ML estimates for known or invented materials.

We ran ML-DFT-r2SCAN on Ba2(BO3)F (Pnma) and found that its estimated V(dE_g/dV) is -3.44 eV.

When Ni2PtO4 (Fd-3m, #227) is calculated with ML-r2SCAN+U, the estimated V(dE_g/dV) is -1.32 eV.

We ran ML-DFT-r2SCAN on Li4SiS4 (lithium orthothiosilicate) (C2, #5) and found that its estimated V(dE_g/dV) is 1.40 eV.

When AlSbSe3 (C2/m, #12) is calculated with ML-r2SCAN+rVV10, the estimated V(dE_g/dV) is 1.19 eV.

We ran ML-DFT-r2SCAN on AgSbF6 (silver hexafluoroantimonate) (P-1, #2) and found that its estimated V(dE_g/dV) is 1.85 eV.

We ran ML-r2SCAN+U on GdMnTeO6 (C2, #5) and found that its estimated V(dE_g/dV) is 0.32 eV.

When Sr2FePO6 (Fm-3m, #225) is calculated with ML-DFT-r2SCAN, the estimated V(dE_g/dV) is -2.62 eV.

When Na6MgS4 (P63mc, #186) is calculated with ML-DFT-r2SCAN, the estimated V(dE_g/dV) is -2.82 eV.

We ran ML-DFT-r2SCAN on SrNb2O3(PO4)2 (P1, #1) and found that its estimated V(dE_g/dV) is -1.68 eV.

When SmCrPWO9 (P-3m1, #164) is calculated with ML-r2SCAN+U (remark: 4f levels left out), the estimated V(dE_g/dV) is -0.34 eV.

When CuAuCrO5 (C2/m, #12) is calculated with ML-r2SCAN+U, the estimated V(dE_g/dV) is 0.68 eV.

When Sr2TaN3 (Cmcm) is calculated with ML-DFT-r2SCAN, the estimated V(dE_g/dV) is 0.45 eV.

We ran ML-DFT-r2SCAN on Ca12CrV7O32 (P1, #1) and found that its estimated V(dE_g/dV) is 0.15 eV.

When C9H14N2O2 (P-1, #2) is calculated with ML-r2SCAN+rVV10, the estimated V(dE_g/dV) is 0.90 eV.

When weberite-type Dy3TaO7 (C2221, #20) is calculated with ML-DFT-r2SCAN (remark: 4f levels left out), the estimated V(dE_g/dV) is 0.03 eV.

We ran ML-r2SCAN+rVV10 on Na2CdCl4 (Pbam, #55) and found that its estimated V(dE_g/dV) is -0.95 eV.